A fitted model's guesses for real and hypothetical materials:

amorphous Sb54Ge8Ga29Te9 | ML-r2SCAN+rVV10 (remark: a learned potential made the glass) | formation energy: 0.03 eV/atom
Ca2Al6O11 in Pnnm, Ca migration by the vacancy mechanism, charge: 2, path: the easiest | ML-HSE06 on a learned potential's paths | migration barrier: 1.54 eV